Estimates, from a fitted model

Columns: ML-estimated elastic constant C44 [GPa]; ML-estimated linear thermal expansion coefficient [10⁻⁶/K]; ML-estimated indentation hardness [GPa]
Br0.05I0.95Cl: 6.1 48.1 0.62
Ti0.85Hf0.15C0.97: 178 8.0 28.0
Mn0.9N0.1O: 63 12.5 5.1
Zn0.8Mn0.2: 60 20.2 2.76
Sn3Sr [#221]: 24.1 19.5 1.16
PdCoAu: 70 15.1 2.16
Sb0.6Sc0.4: 34.2 14.1 3.61
Os0.98Cu0.02: 258 5.3 5.6